Tl(0001) on ScPO4(100) (zircon structure) / ML-r2SCAN+rVV10 with HSE06 band edges / Ec − EF at the interface: 1.56 eV
a-Ti0.6Al0.4O1.8 in contact with MoSe2 monolayer / ML-r2SCAN with hybrid band edges (remark: a learned potential made the glass; this method failed a lab check) / conduction band offset (insulator relative to the semiconductor): 0.44 eV
Y2Pd6Si (Fm-3m), Pd and Si on each other's sites, charge: 0 / ML-r2SCAN / swap energy ΔE_swap for two nearby atoms: 1.98 eV
BaCa2Te3 (P-3m1, No. 164) / ML-r2SCAN and r2SCAN+rVV10 / low-frequency dielectric constant: 11.5
cubic SrTiO3(110) on a tetragonal CuInSe2(103) substrate / ML-r2SCAN+rVV10 with HSE06 band edges / valence band offset (film relative to the substrate): -2.44 eV
PbSeO3 (R3m, No. 160) / ML-r2SCAN+rVV10 / shear elastic modulus: 18.3 GPa
amorphous Sr–Al–Ge–O (24.8 at.% Sr, 11.3 at.% Al, 7.4 at.% Ge and 56.5 at.% O) / ML-HSE06 (remark: a learned potential made the glass) / predicted Eg (with band tails): 4.58 eV
AlP/AlxGa1−xAs (x = 0.0625) interface, (001) orientation, at the in-plane lattice constant of GaAs / ML-HSE06 with spin–orbit coupling (remark: this method failed a lab check) / conduction band offset (second layer relative to the first layer): 0.38 eV
Co(0001) coating on Mg-terminated KMgF3(001) / ML-r2SCAN+rVV10 (remark: this method failed a lab check) / interfacial cleavage energy: 0.53 J/m2
Ca3Mg7Ag4 (C2/m, No. 12) / ML-r2SCAN / formation energy: -0.19 eV/atom
Ca3B2S6 (C2/c) / ML-r2SCAN / formation energy: -1.53 eV/atom
ScPdCuZn (F-43m, No. 216) / ML-r2SCAN / Drude plasma frequency: 6.21 eV
Ti2Be2C3 (Pc), (001) surface / ML-PBEsol / E_vac − EF: 4.09 eV
Na3Ca6Si2SbS8 (Pmma, No. 51), sulfur-on-sodium antisite (SNa), growth conditions giving the lowest defect formation energy / ML-r2SCAN with HSE06 band edges (remark: further charges may be stable) / formation energy (EF = Eg/2): 1.88 eV
cubic SiGe(110) covered by hexagonal CdSe(10-10) / ML-r2SCAN+rVV10 (remark: this method failed a lab check) / work of separation (WoS): 1.05 J/m2
Tl5Sb5Te12Se18 (P4/mbm, No. 127) / ML-HSE06 / predicted Eg: 1.01 eV
Ir3Pt2C (P4/mmm, No. 123), neutral iridium vacancy (VIr), Ir-rich conditions / ML-r2SCAN / defect formation energy: 0.55 eV
stack with Tb oxide between amorphous SiO2 and amorphous HfO2 at a coverage of 3.6×10¹⁴ cations/cm² / ML-r2SCAN (remark: a learned potential made the glass; this method failed a lab check; the HfO2 is largely crystalline) / threshold voltage shift: -0.410 V
Ba4Y5Sc3Si2S10 (Pmmn, No. 59) / ML-rev-vdW-DF2 / predicted Eg: 0.00 eV
Ba3Ir2O9(11-23) (R-3c, No. 167) / ML-r2SCAN / E_vac − E_VBM: 5.42 eV
K2ZnZrSeS3 (Cm, No. 8) / ML-r2SCAN / shear elastic modulus: 23.7 GPa
amorphous As84Sc9Ta7 oxynitride with 12% N / an ML model of a learned potential / volumetric mass density: 4.14 g/cm3
Bi24V2O41 (P222, No. 16), tungsten dopant on a bismuth site (W_Bi) / an ML model of the study of a defect (r2SCAN, against HSE06's band edges) (remark: further charges may be stable) / E_form (mid-gap Fermi level, growth conditions favoring the defect): 0.65 eV
LiCa2TiAl2Fe (Fm-3m, No. 225) / ML-PBEsol / resistivity ρ at 300 K: 71 μΩ cm